Surrogate-model predictions

With ML-predicted HSE06, we obtain for a complex of As replacing an O atom and a V_O vacancy in monoclinic HfO2 [P21/c] a binding energy with the Fermi level at mid-gap of 1.92 eV. Calculations on In on Ga's site next to interstitial Fe in β-Ga2O3 with ML-predicted HSE06 yield a binding energy (positive if they attract) (In_Ga(0) + Fe_i(+1) → In_Ga–Fe_i(+1)) of -0.04 eV. With estimated HSE06, we obtain for the Nb_Si-Zn_Hf complex in HfSiO4 [I41/amd] a complex binding energy for total charge +1 of 0.64 eV. Calculations on substitutional Ti on the Al site and Cd occupying one Al site on neighbouring sites in wurtzite AlN with ML-HSE06 yield a binding energy (positive if they attract) (Cd_Al(-1) + Ti_Al(0) → Cd_Al–Ti_Al(-1)) of 0.15 eV. With ML-HSE06, we obtain for the C_Mg-Ti_Mg complex in rock-salt MgO a complex binding energy, C_Mg(+2) + Ti_Mg(+2) → C_Mg–Ti_Mg(+4) of -0.56 eV. Calculations on Ni at an interstitial site adjacent to Bi occupying one Si site in 3C-SiC with surrogate HSE06 yield a pair binding energy for a Fermi level at mid-gap of 0.06 eV. Calculations on Mg occupying one Zr site next to La at a site normally held by Zr in HfZrO4 [Pc] (an ordered alloy) with ML-estimated HSE06 yield a charge-conserving binding energy for La_Zr(+1) + Mg_Zr(+1) → La_Zr–Mg_Zr(+2) of 0.99 eV. With ML-predicted HSE06, we obtain for the Mg_In-Be_i complex in bixbyite In2O3 a binding energy with pair and constituents neutral of 3.14 eV. Calculations on a complex of Nb substituting for B and the B monovacancy at nearest-neighbour separation in h-BN with estimated HSE06 yield a binding energy (positive if they attract) (Nb_B(+1) + v_B(-1) → Nb_B–v_B(0)) of 3.99 eV. Calculations on an Au_Ge substitution paired with interstitial C in germanium with surrogate HSE06 yield a fixed-charge binding energy for Au_Ge(0) + C_i(0) → Au_Ge–C_i(0) of 1.26 eV. Calculations on Nb on Mo's site next to interstitial Cu in bulk 2H-MoS2 with ML-HSE06 yield a binding energy (positive if they attract) (Fermi level at the conduction band's bottom) of 0.21 eV. With estimated HSE06, we obtain for the As_O substitutional defect as a nearest neighbour of a single Fe atom replacing Sn in romarchite (SnO) a E_B (neutral) of 0.94 eV. Calculations on the Ga_Sn-Hf_Sn complex in rutile SnO2 with estimated HSE06 yield a binding energy of the complex formed via Ga_Sn(-1) + Hf_Sn(0) → Ga_Sn–Hf_Sn(-1) of 0.11 eV. With ML-estimated HSE06, we obtain for a complex of one Cd atom in place of a host Ga atom and the Hf-on-Ga substitution at nearest-neighbour separation in wurtzite GaN [P63mc] an equilibrium binding energy at the valence band's top of 0.16 eV. Calculations on O on As's site next to O on As's site in zinc-blende GaAs with ML-predicted HSE06 yield a binding energy for O_As(-1) + O_As(+1) → O_As–O_As(0) of 1.15 eV. Calculations on Te substituting for Si beside Ag substituting for Si in silicon with ML-predicted HSE06 yield a binding energy (positive if they attract) (Ag_Si(-1) + Te_Si(0) → Ag_Si–Te_Si(-1)) of 2.16 eV. Calculations on the Ca_Cu-Si_Cu pair in Cu2O [Pn-3m] with ML-predicted HSE06 yield a binding energy (attraction positive) for Ca_Cu(+1) + Si_Cu(0) → Ca_Cu–Si_Cu(+1) of 0.42 eV. Calculations on the nearest-neighbour pair of Se at a site normally held by S and Fe occupying one W site in bulk 2H-WS2 with ML-predicted HSE06 yield a complex binding energy with E_F at the valence band's top of 0.01 eV. Calculations on the Hf_Al-Na_Al pair in zinc-blende AlAs with ML-predicted HSE06 yield a fixed-charge binding energy (q = +1) of 0.23 eV. Calculations on the 1NN complex of a single B atom replacing In with Na at an interstitial site in CuAu-type InGaAs2 (an ordered alloy) with estimated HSE06 yield an energy released by the reaction B_In(0) + Na_i(+1) → B_In–Na_i(+1) of -0.08 eV. Calculations on a complex of sodium substituting for strontium and rhenium on the titanium site in tetragonal SrTiO3 [I4/mcm] with ML-HSE06 yield a binding energy (positive if they attract) (Na_Sr(-1) + Re_Ti(+1) → Na_Sr–Re_Ti(0)) of 0 eV. Calculations on the La_Zr-W_Zr pair in m-ZrO2 with surrogate HSE06 yield a binding energy of the complex formed via La_Zr(-1) + W_Zr(+1) → La_Zr–W_Zr(0) of 0.42 eV. Calculations on a nearest-neighbor pair of an extra, interstitial Be atom and an Y atom occupying an In site in ZB InP with ML-predicted HSE06 yield a binding energy (positive if they attract) (Y_In(0) + Be_i(0) → Y_In–Be_i(0)) of 0.19 eV. Calculations on a nearest-neighbor pair of a Cu_i interstitial and sulfur in place of one oxygen atom in α-Al2O3 with ML-estimated HSE06 yield a binding energy, neutral complex from neutral partners of 0.75 eV. Calculations on the nearest-neighbour pair of the H_i defect and a single B atom replacing C in diamond (C) with ML-HSE06 yield a binding energy in the neutral charge state of 3.61 eV. With ML-estimated HSE06, we obtain for one Te atom in place of a host O atom and a single C atom replacing O side by side in alpha-quartz SiO2 [P3221] a binding energy (positive if they attract) (C_O(+2) + Te_O(+1) → C_O–Te_O(+3)) of 1.13 eV. With ML-HSE06, we obtain for S occupying one O site directly beside substitutional C on the Sc site in cubic Sc2O3 a binding energy of the -3 complex of 2.09 eV. With ML-HSE06, we obtain for a single O vacancy adjacent to the Mn-on-Al substitution in rhombohedral LaAlO3 [R-3c] a neutral-state association energy of 1.99 eV. With ML-estimated HSE06, we obtain for a complex of a Ge_Y substitution and In on the Y site in cubic Y2O3 [Ia-3] a pair binding energy at total charge -2 of 0.17 eV. With surrogate HSE06, we obtain for a complex of a single Ga atom replacing Zn and the Co interstitial at nearest-neighbour separation in crystalline InGaZnO4, with Ga and Zn ordered in rows a binding energy (attraction positive) for Ga_Zn(+1) + Co_i(+1) → Ga_Zn–Co_i(+2) of -0.5 eV. Calculations on the Li interstitial immediately neighbouring substitutional Sb on the W site in bulk 2H-WSe2 with ML-HSE06 yield a E_B (neutral) of 1.86 eV. Calculations on S on O's site next to Zr on Be's site in wurtzite BeO with estimated HSE06 yield an association energy for S_O(0) + Zr_Be(0) → S_O–Zr_Be(0) of 1.06 eV.